Machine-learning estimates, not calculations

We ran estimated HSE06 on a nearest-neighbor pair of a Na atom at an interstitial site and a Cu atom at an interstitial site in diamond cubic Si in Fd-3m (remark: shallow levels aren't counted) and found that its transition level above valence band (+2/+1) is 0.63 eV.